| Crystal | Theory | Remark | Unrelaxed work of separation [J/m²] |
|---|---|---|---|
| AlIn on amorphous HfO2 | ML-r2SCAN | a learned potential made the glass | 1.37 |
| interface between Ta3Be and Al2O3 | ML-r2SCAN | a learned potential made the glass | 2.98 |
| interface between IrZn and ZrO2 | ML-r2SCAN | a learned potential made the glass | 1.44 |
| Cd3Ti on amorphous HfO2 | ML-r2SCAN | a learned potential made the glass | 1.59 |
| interface between Mg3Ti and HfO2 | ML-r2SCAN | a learned potential made the glass | 2.04 |
| crystalline Si3Nb on amorphous ZrO2 | ML-r2SCAN | a learned potential made the glass | 1.90 |
| interface between crystalline ScN and Al2O3, with 2 interfacial O atoms per nm² | ML-r2SCAN | a learned potential made the glass | 3.32 |
| interface between ScNb and Al2O3 | ML-r2SCAN | a learned potential made the glass | 4.03 |
| interface between TaCo and Al2O3, with 2 interfacial O atoms per nm² | ML-r2SCAN | a learned potential made the glass | 2.66 |
| interface between largely disordered NiTi and ZrO2 | ML-r2SCAN | a learned potential made the glass | 4.38 |
| interface between SiTa and HfO2 | ML-r2SCAN | a learned potential made the glass | 1.78 |
| NbMg on amorphous Al2O3 | ML-r2SCAN | a learned potential made the glass | 1.66 |
| interface between crystalline Ta3ScN4 and HfO2, with 4.5 interfacial O atoms per nm² | ML-r2SCAN | a learned potential made the glass | 4.95 |
| interface between crystalline Mo3TiN4 and HfSiO4 | ML-r2SCAN | a learned potential made the glass | 1.16 |
| interface between BiW and HfO2, with 4.5 interfacial O atoms per nm² | ML-r2SCAN | a learned potential made the glass | 1.70 |
| crystalline Nb3TaN4 on amorphous Al2O3 | ML-r2SCAN | a learned potential made the glass | 0.96 |
| La3Mg on amorphous Al2O3 | ML-r2SCAN | a learned potential made the glass | 2.93 |
| interface between AlRh and Al2O3 | ML-r2SCAN | a learned potential made the glass | 1.67 |
| interface between Ga3Nb and SiO2 | ML-r2SCAN | a learned potential made the glass | 0.10 |
| PtTa on amorphous Al2O3 with 4.5 O/nm² between them | ML-r2SCAN | a learned potential made the glass | 2.69 |
| interface between Au3Ta and Al2O3, with 4.5 interfacial O atoms per nm² | ML-r2SCAN | a learned potential made the glass | 2.53 |
| interface between AgIn and Al2O3 | ML-r2SCAN | a learned potential made the glass | 0.43 |
| interface between crystalline HfTi and Al2O3 | ML-r2SCAN | a learned potential made the glass | 4.25 |
| interface between TiSi and HfO2 | ML-r2SCAN | a learned potential made the glass | 2.34 |
| interface between Cd3Hf and Al2O3 | ML-r2SCAN | a learned potential made the glass | 0.89 |
| interface between largely disordered Ni3Sr and HfO2 | ML-r2SCAN | a learned potential made the glass | 2.88 |
| interface between NiV and HfO2 | ML-r2SCAN | a learned potential made the glass | 2.81 |
| interface between La3Pb and HfO2 | ML-r2SCAN | a learned potential made the glass | 2.95 |
| interface between crystalline Ag3Ta and Al2O3 | ML-r2SCAN | a learned potential made the glass | 1.50 |
| interface between Ru3Ir and SiO2 | ML-r2SCAN | a learned potential made the glass | 0.85 |
| interface between NbIr and ZrO2 | ML-r2SCAN | a learned potential made the glass | 3.50 |
| interface between crystalline TaZrN2 and Al2O3 | ML-r2SCAN | a learned potential made the glass | 1.06 |